# A fitted model's guesses (not calculations)

At the ML-r²SCAN+rVV10 with HSE06 band edges level, hexagonal Nb3Te4(10-10) on rhombohedral RbLaS2(0001) (remark: this method failed a lab check) shows an E$_c$ − E$_F$ at the interface of 1.79 eV.
At the ML-DFT (r2SCAN) level, CaTeO3 (Pbca) shows a formation energy of -2.12 eV/atom.
According to ML-DFT (r2SCAN), the (011) facet of K$_2$O$_7$Zn$_6$ (Pnnm) has a specific surface energy of 0.82 J/m².
According to ML-DFT (r2SCAN), the (10-10) surface of Nb2LiAl3 (P63/mmc) has a work function Φ of 3.82 eV.
According to ML-DFT (r2SCAN), Ca$_2$GePt$_2$ (C2/c) has a bulk modulus B of 87 GPa.
According to ML-HSE06 + SOC, the InAs–GaAs heterointerface, (001) orientation, at the in-plane lattice constant of In$_{0.375}$Al$_{0.625}$As (remark: this method failed a lab check) has a valence band lineup (InAs measured from GaAs) of 0.09 eV.
At the ML-HSE06 + SOC level, the InGaAs (12.5% In)–Al$_{0.375}$Ga$_{0.625}$As$_{0.625}$Sb$_{0.375}$ heterointerface, (001) orientation, at the in-plane lattice constant of GaAs$_{0.3125}$Sb$_{0.6875}$ (remark: this method failed a lab check) shows a conduction band lineup (Al$_{0.375}$Ga$_{0.625}$As$_{0.625}$Sb$_{0.375}$ measured from In$_{0.125}$Ga$_{0.875}$As) of 0.60 eV.
At the ML-DFT (r2SCAN) level, the Pt_Co–Co_Pt double antisite in CoMn$_{13}$Pt$_9$Sb$_{13}$ (P$\bar{3}$m1) (charge: 0) shows an E$_f$ (close antisite pair) of 0.46 eV.